Learned estimates of DFT results for possibly hypothetical materials (not first-principles results)

monoclinic ZnCdTeSe [Cc, #9] was studied in ML-r²SCAN+rVV10 (remark: without LO-TO splitting), where its highest-frequency Γ mode without LO–TO splitting equals 204 1/cm. Within ML-r2SCAN meta-GGA, hexagonal SiNiSnGe<sub>2</sub> [P-6c2, #188] is found to have an electrical resistivity at 300 K of 20.5 uOhm cm. Mg2RuO4 [Pbam] was studied in ML-HSE06 hybrid DFT, where its ion-clamped dielectric constant equals 4.73. Within ML-r²SCAN+U, orthorhombic CoCaBaF<sub>7</sub> [Pnma, #62] (temperature: 300 K) is found to have an isotope-pure lattice thermal conductivity (LTC) of 1.08 W/m·K. cubic YLa<sub>3</sub>O<sub>6</sub> [Ia-3, #206] was studied in ML-HSE06 hybrid DFT, where its estimated energy gap equals 4.44 eV. Within ML-r2SCAN meta-GGA, LuGaTeO6 [P3] is found to have an enthalpy of formation of -2.19 eV per atom. Within ML-r²SCAN+U, Mn8O15 [P-1] is found to have a shear modulus of elasticity of 82 GPa. A (131) slab of monoclinic Sc<sub>3</sub>Rb<sub>3</sub>Po<sub>2</sub>Se<sub>4</sub> [C2/m, #12] (from the bulk band edges) was studied in ML-r2SCAN meta-GGA, where its valence band maximum below the vacuum level equals 3.92 eV. Within ML-DD-RSH-CAM, interstitial O in RbK2BO3 [Pmmn] (remark: further charges may be stable) is found to have an acceptor ionization energy (0/-) of 4.35 eV. triclinic Ge<sub>12</sub>H<sub>14</sub>I<sub>2</sub>La<sub>2</sub>Te<sub>8</sub> [P-1, #2] was studied in ML-HSE06 hybrid DFT, where its estimated energy gap equals 1.60 eV. tetragonal UCuBa<sub>2</sub>O<sub>6</sub> [I4/m, #87] was studied in ML-r²SCAN+U, where its effective mass of a hole (m*<sub>h</sub>) equals 2.12 m0. Within ML-r²SCAN+rVV10, a (102)-oriented surface of Li2KPSe4 [I-42m] is found to have a surface energy σ of 0.37 J/m2.